Estimated by a model fitted to DFT

a RuIn₃(101)/InGaP₂(100) [zincblende (110)] stack was studied in surrogate r²SCAN+rVV10, where its ideal work of separation equals 1.52 J/m^2.